Estimates for ideal, clean interfaces

At the ML-predicted r2SCAN+rVV10 level, P63/mmc Ti2InN(0001) on Pm-3m VRh3(111) shows a work of separation (WoS) of 5.5 J/m².
At the ML-predicted r2SCAN+rVV10 level, pyrite-type palladium diarsenide (110) on cubic cadmium sulfide (110) (remark: this method failed a lab check: work of separation) shows a work of separation (WoS) of 1.01 J/m².
According to ML-predicted r2SCAN+rVV10, tetragonal AlGaAs2 (100) [zincblende (110)] on cubic cobalt(II,III) oxide (110) has a work of separation (WoS) of 2.4 J/m².
At the ML-predicted r2SCAN+rVV10 level, cubic magnesium selenide (100) on spinel magnesium scandium sulfide (100) shows a work of separation (WoS) of 0.61 J/m².
At the ML-predicted r2SCAN+rVV10 level, cubic thorium mononitride (100) on ReO3-type scandium fluoride (100) (remark: this method failed a lab check: work of separation) shows a work of separation (WoS) of 0.95 J/m².
At the ML-predicted r2SCAN+rVV10 level, hexagonal molybdenum phosphide (10-10) on tetragonal Ti4O5 (100) shows a work of separation (WoS) of 2.73 J/m².
At the ML-predicted r2SCAN+rVV10 level, Pnnm CrB4(101) on Fd-3m Ge(110) (remark: this method failed a lab check: work of separation) shows a work of separation (WoS) of 2.33 J/m².
At the ML-predicted r2SCAN+rVV10 level, tantalum nitride (10-11) [P-62m] on CrB-type tantalum monoboride (010) shows a work of separation (WoS) of 4.36 J/m².
According to ML-predicted r2SCAN+rVV10, Sr(001) on HfGeO4(112) (scheelite structure) (remark: this method failed a lab check: a work of adhesion's change between two substrates) has an interfacial cleavage energy of 2.36 J/m².
At the ML-predicted r2SCAN+rVV10 level, cubic rubidium hexachlorotellurate (100) on trigonal selenium (10-10) shows a work of separation (WoS) of 0.17 J/m².
At the ML-predicted r2SCAN+rVV10 level, hcp erbium (0001) on hexagonal scandium diboride (0001) shows a work of separation (WoS) of 4.69 J/m².
At the ML-predicted r2SCAN+rVV10 level, cubic zirconium dodecaboride (100) on cubic YZn (110) shows a work of separation (WoS) of 3.57 J/m².
At the ML-predicted r2SCAN+rVV10 level, orthorhombic Ru2Si (010) on pyrochlore gadolinium titanate (110) (remark: this method failed a lab check: work of separation) shows a work of separation (WoS) of 1.06 J/m².
According to ML-predicted r2SCAN+rVV10, P6/mmm TiB2(10-12) on Fm-3m NbN(100) has a work of separation (WoS) of 3.89 J/m².
At the ML-predicted r2SCAN+rVV10 level, R-3c Ti2O3(01-12) on P6/mmm TiB2(0001) shows a work of separation (WoS) of 3.34 J/m².
At the ML-predicted r2SCAN+rVV10 level, tetragonal V8N (100) on δ-TaNi3 (010) shows a work of separation (WoS) of 5.39 J/m².
At the ML-predicted r2SCAN+rVV10 level, Cmcm CrB(111) on Fm-3m Ag(111) shows a work of separation (WoS) of 2.49 J/m².
According to ML-predicted r2SCAN+rVV10, tetragonal yttrium disilicide (001) on cubic potassium zinc fluoride (100) (remark: this method failed a lab check: work of separation) has a work of separation (WoS) of 0.79 J/m².
At the ML-predicted r2SCAN+rVV10 level, P-3m1 Sb2Te(0001) on Pnma Sn2S3(001) (remark: this method failed a lab check: work of separation) shows a work of separation (WoS) of 0.26 J/m².
According to ML-predicted r2SCAN+rVV10, C2/m Ta2Te3(20-1) on I4/mmm Sr4P2O(001) (remark: this method failed a lab check: work of separation) has a work of separation (WoS) of 0.63 J/m².
At the ML-predicted r2SCAN+rVV10 level, P63/mmc Ru(0001) on R-3 ZnPdF6(0001) (remark: this method failed a lab check: work of separation) shows a work of separation (WoS) of 2.97 J/m².
At the ML-predicted r2SCAN+rVV10 level, orthorhombic Ru5Si3 (010) on hexagonal SrAgP (10-12) (remark: this method failed a lab check: work of separation) shows a work of separation (WoS) of 2.42 J/m².
At the ML-predicted r2SCAN+rVV10 level, P21/c MoO2(100) on Im-3m Ta(110) shows a work of separation (WoS) of 3.54 J/m².
According to ML-predicted r2SCAN+rVV10, tetragonal TaMoN (001) on tetragonal CuMnAs (001) has a work of separation (WoS) of 1.99 J/m².